Properties predicted by machine learning for real and hypothetical materials (not calculations):

| compound | functional | remark | result |
|---|---|---|---|
| SrTiₓGe₁₋ₓO₃ (x = 0.75)/K₀.₅Ag₀.₅Ta₀.₂₅Nb₀.₇₅O₃ interface on a (001) KTaO₃ substrate | an ML model of a dielectric-dependent hybrid with spin–orbit coupling | this method failed a lab check | conduction band offset ΔEc (positive if lower in SrTi₀.₇₅Ge₀.₂₅O₃) -0.57 eV |
| LaScO₃/Ca₀.₅Pb₀.₅Sn₀.₅Ti₀.₅O₃ interface on a (001) LaLuO₃ substrate | an ML model of a dielectric-dependent hybrid with spin–orbit coupling | this method failed a lab check | conduction band offset ΔEc (positive if lower in LaScO₃) -1.97 eV |
| SrₓCa₁₋ₓSnO₃ (x = 0.5)/BaₓPb₁₋ₓHfO₃ (x = 0.5) interface on a (001) KSbO₃ substrate | an ML model of a dielectric-dependent hybrid with spin–orbit coupling | this method failed a lab check | conduction band offset ΔEc (positive if lower in Sr₀.₅Ca₀.₅SnO₃) 0.27 eV |
| LaGa0.25Y0.75O3/BiAlO3 on Ba0.5Pb0.5TiO3(001) | an ML model of a dielectric-dependent hybrid with spin–orbit coupling | this method failed a lab check | conduction band offset ΔEc (positive if lower in LaGa₀.₂₅Y₀.₇₅O₃) -3.01 eV |
| β-AlInₓGa₁₋ₓO₃ (x = 0.5)/β-(InₓGa₁₋ₓ)₂O₃ (x = 0.125) interface on a (2̄01) β-Ga₂O₃ substrate | an ML model of a dielectric-dependent hybrid with spin–orbit coupling | this method failed a lab check | conduction band offset ΔEc (positive if lower in β-AlIn₀.₅Ga₀.₅O₃) -0.33 eV |
| β-Al0.75Ga1.25O3/β-Al1.5In0.25Ga0.25O3 on β-Al1.5Ga0.5O3(−201) | an ML model of a dielectric-dependent hybrid with spin–orbit coupling | this method failed a lab check | conduction band offset ΔEc (positive if lower in β-Al₀.₇₅Ga₁.₂₅O₃) 0.36 eV |
| SrSn0.75Ti0.25O3/AgTaO3 on KNbO3(001) | an ML model of a dielectric-dependent hybrid with spin–orbit coupling | this method failed a lab check | conduction band offset ΔEc (positive if lower in SrSn₀.₇₅Ti₀.₂₅O₃) -1.06 eV |
| KTaO3/Sr0.5Pb0.5SnO3 on Sr0.5Pb0.5SnO3(001) | an ML model of a dielectric-dependent hybrid with spin–orbit coupling | this method failed a lab check | conduction band offset ΔEc (positive if lower in KTaO₃) 0.07 eV |
| β-Al0.5In0.25Ga1.25O3/β-Al1.5Ga0.5O3 on β-Ga2O3(001) | an ML model of a dielectric-dependent hybrid with spin–orbit coupling | this method failed a lab check | conduction band offset ΔEc (positive if lower in β-Al₀.₅In₀.₂₅Ga₁.₂₅O₃) 1.07 eV |
| β-Al1.5In0.5O3/β-Al1.25In0.5Ga0.25O3 on β-Al0.75Ga1.25O3(010) | an ML model of a dielectric-dependent hybrid with spin–orbit coupling | this method failed a lab check | conduction band offset ΔEc (positive if lower in β-Al₁.₅In₀.₅O₃) -0.45 eV |
| β-AlInₓGa₁₋ₓO₃ (x = 0.25)/β-Ga₂O₃ interface on a (2̄01) β-Al₁.₅Ga₀.₅O₃ substrate | an ML model of a dielectric-dependent hybrid with spin–orbit coupling | this method failed a lab check | conduction band offset ΔEc (positive if lower in β-AlIn₀.₂₅Ga₀.₇₅O₃) -0.60 eV |
| Sr0.5Pb0.5TiO3/KTa0.25Sb0.75O3 on GdScO3(001) | an ML model of a dielectric-dependent hybrid with spin–orbit coupling | this method failed a lab check | conduction band offset ΔEc (positive if lower in Sr₀.₅Pb₀.₅TiO₃) -1.07 eV |
| KNbO₃/CaZrO₃ interface on a (001) KTa₀.₂₅Sb₀.₇₅O₃ substrate | an ML model of a dielectric-dependent hybrid with spin–orbit coupling | this method failed a lab check | conduction band offset ΔEc (positive if lower in KNbO₃) 2.83 eV |
| CaZrO₃/KTaₓNb₁₋ₓO₃ (x = 0.75) interface on a (001) K₀.₅Na₀.₅Ta₀.₇₅Nb₀.₂₅O₃ substrate | an ML model of a dielectric-dependent hybrid with spin–orbit coupling | this method failed a lab check | conduction band offset ΔEc (positive if lower in CaZrO₃) -2.45 eV |
| BaTiO₃/Sr₀.₅Pb₀.₅Sn₀.₇₅Ge₀.₂₅O₃ interface on a (001) KNb₀.₇₅Sb₀.₂₅O₃ substrate | an ML model of a dielectric-dependent hybrid with spin–orbit coupling | this method failed a lab check | conduction band offset ΔEc (positive if lower in BaTiO₃) 0.10 eV |
| β-AlGaO₃/β-(AlₓGa₁₋ₓ)₂O₃ (x = 0.75) interface on a (2̄01) β-Al₀.₂₅Ga₁.₇₅O₃ substrate | an ML model of a dielectric-dependent hybrid with spin–orbit coupling | this method failed a lab check | conduction band offset ΔEc (positive if lower in β-AlGaO₃) 0.38 eV |